Neural-network predictions for real and hypothetical materials (not calculations):

crystal & symmetry & case & functional & remark & result \\
\hline
Dy$_{3}$CuSnS$_{7}$ & P6$_{3}$, hexagonal & - & ML-r2SCAN and r2SCAN+rVV10 & - & static relative permittivity 15.0 \\
Y$_{3}$NbO$_{7}$ & P-1, triclinic & - & ML-HSE06 & - & ε$_{∞}$ 4.20 \\
In0.5Ga0.5P/In0.3125Al0.6875As0.25P0.75 on In0.5Ga0.5P(001) & - & - & ML-HSE06 + spin-orbit coupling & this method failed a lab check & conduction band offset E$_{c}$(In$_{0.3125}$Al$_{0.6875}$As$_{0.25}$P$_{0.75}$) − E$_{c}$(In$_{0.5}$Ga$_{0.5}$P) -0.08 eV \\
Y2O3 & Ia-3 & O migration by the vacancy mechanism, charge: -2, path: the easiest & ML-HSE06 on a learned potential's paths & - & migration energy 0.97 eV \\